# A fitted model's guesses for possibly hypothetical materials

When Gd₃ScO₆ [Cmc2₁, No. 36] is calculated with ML-HSE06 hybrid DFT, the static dielectric constant is 16.5.
We ran ML-r2SCAN meta-GGA on BaPtO₃ [Cmmm, No. 65] and found that its static dielectric constant is 14.2.
When Li₂HfScGa₂WN₇ [Pm, No. 6] is calculated with ML-r2SCAN meta-GGA, the static dielectric constant is 16.0.
We ran ML-r2SCAN meta-GGA on LaMg₂TaN₄ [Pmn2₁, No. 31] and found that its static dielectric constant is 12.9.
When SrCa(O₂)₂ [C2/m, No. 12] is calculated with ML-r2SCAN meta-GGA, the static dielectric constant is 11.1.
When BaAs₂GeSe₃O [P1, No. 1] is calculated with ML-r2SCAN and r2SCAN+rVV10, the static dielectric constant is 12.1.
We ran ML-r2SCAN meta-GGA on RbBa2P5O15 [Pc] and found that its static dielectric constant is 7.0.
We ran ML-HSE06 hybrid DFT on V₄Si₃Sn₄GeO₂₄ [P1, No. 1] and found that its static dielectric constant is 14.7.